- TaSb2(20-1) on Na2Se(111), lattice match 2: ML-r²SCAN+rVV10 (remark: this method failed a lab check) work of separation per unit area 0.34 J/m^2
- Nb5Si3(100) on Mo(100): ML-r²SCAN+rVV10 (remark: this method failed a lab check) work of separation per unit area 5.04 J/m^2
- Pd2B(101) on Ba2ZnBi2(110): ML-r²SCAN+rVV10 (remark: this method failed a lab check) work of separation per unit area 1.39 J/m^2
- HfSi2(021) on CaI2(0001): ML-r²SCAN+rVV10 (remark: this method failed a lab check) work of separation per unit area 0.19 J/m^2
- La2O2S(0001) on ZrSiO4(110): ML-r²SCAN+rVV10 (remark: this method failed a lab check) work of separation per unit area 1.19 J/m^2
- BiOI(001) on TiB2(10-12), lattice match 2: ML-r²SCAN+rVV10 (remark: this method failed a lab check) work of separation per unit area 0.94 J/m^2
- LaNbO4(110) on Ni(111): ML-r²SCAN+rVV10 (remark: this method failed a lab check) work of separation per unit area 1.22 J/m^2
- NbIr3(111) on ScAlO3(100): ML-r²SCAN+rVV10 (remark: this method failed a lab check) work of separation per unit area 2.07 J/m^2